Approximate values: calculated results with some random noise added.

[approximate dielectric-dependent hybrid + spin-orbit coupling] The hole barrier from the first layer into the second for the NaTaO3/PbSnO3 heterojunction on GdScO3(001) is -0.63 eV.
The approximate r2SCAN prediction for the conduction band offset (Ge less Si) of the junction formed by a layer of Ge on (110)-oriented Si is -0.03 eV.
The approximate r2SCAN data give the upper bound on the migration barrier (in all three dimensions) for B diffusing interstitially in rhombohedral YOF (yttrium oxide fluoride) (#166, rhombohedral, charge state +3) (remark: In r2SCAN a form with the displaced host atom further from the guest, or the host further rearranged, lies up to 0.2 eV below the lowest compact form; In r2SCAN the search met a form with two or more host atoms on other elements' sites, 1.2 eV under the path's top) as 3.55 eV.
In the case of Li on Zn's site next to interstitial Li in wurtzite ZnO (P63mc) (remark: a level of Li_Zn(0) may be missing; Li_Zn probably holds its hole too weakly here), the binding energy (positive if they attract) (between neutral defects) from approximate HSE06 is 3.55 eV.
Evaluating the segregation energy at the deepest site for the La impurity in Ti at T = 900 K with approximate r2SCAN gives -0.49 eV.
Based on approximate r2SCAN+rVV10 with HSE06 band edges, the hole barrier for a film of HfRu(110) on B6As(10-11) (remark: this method failed a lab check: a barrier's change between two metals on one substrate) is estimated at 1.8 eV.
Modelling Hf diffusing interstitially in monoclinic InGaZnO4 (indium gallium zinc oxide) (#10, ordered crystalline, charge state +4) (remark: In r2SCAN a form with the displaced host atom further from the guest, or the host further rearranged, lies up to 0.9 eV below the lowest compact form) with approximate HSE06, one finds that the migration barrier (along [0 1 0]) is 1.07 eV.
For Ge diffusing interstitially in cubic ZnSe (zinc monoselenide) (#216, zinc-blende, charge state 0), we find the approximate r2SCAN migration barrier (in all three dimensions) to be about 1.1 eV.
[approximate r2SCAN with HSE06 band edges] The hole barrier for the CaGe2/InP(110) contact (remark: this method failed a lab check: a barrier's change between two contacts on one III–V crystal; this method failed a lab check: a barrier's change between two nitrides or other such compounds on Si or Ge) is 1.1 eV.
The entry for a complex of Be replacing Ga and Li replacing Ga in monoclinic gallium sesquioxide records the approximate r2SCAN binding energy (positive if they attract) (Be_Ga(-1) + Li_Ga(-2) → Be_Ga–Li_Ga(-3)) as -0.90 eV.
We consider vacancy-assisted diffusion of substitutional vanadium on Au sites in cubic Au (gold) (#225, fcc), for which the approximate r2SCAN activation energy of diffusion is 1.70 eV.
When beryllium substituted for aluminum or gallium at the interface between Al0.25Ga0.75As and the GaAs(001) substrate (0.78×10¹⁴ per cm²) is treated with approximate r2SCAN, the segregation energy (from the interior of GaAs) is about 0.06 eV.
Next is the 2D heterostructure GeI2/SnS (remark: this method failed a lab check: barrier for holes), where approximate r2SCAN+rVV10 with HSE06 band edges puts the hole barrier from the lower sheet into the upper at 1.44 eV.
In this work, the transition level above valence band (0/-1) for a complex of C replacing Si and a Si monovacancy in alpha-quartz silicon(IV) oxide (#154) (remark: C_Si–v_Si(0) may not be converged; the host may rearrange around C_Si–v_Si(-1); C_Si–v_Si can rearrange into a lower defect) at the approximate HSE06 level is about 3.8 eV.
For Mo0.25W0.75Se2 on PtSTe (remark: this method failed a lab check: barrier for holes), the hole barrier from the lower sheet into the upper at the approximate r2SCAN+rVV10 with HSE06 band edges level of theory is about 0.2 eV.
For reference, the approximate r2SCAN activation energy of diffusion for vacancy-assisted diffusion of substitutional Ge on Al sites in cubic Al (aluminium) (#225, fcc) is about 1.98 eV.
